Machine-learning estimates, not calculations

HfO2 in Pca21, complex of substitutional Li on the Hf sublattice and a Cu interstitial | estimated HSE06 | binding energy (Fermi level at mid-gap) 1.87 eV
4H-SiC, Cl on C's site next to Sc on Si's site | ML-HSE06 | binding energy (positive if they attract) (Cl_C(-1) + Sc_Si(-1) → Cl_C–Sc_Si(-2)) 0.78 eV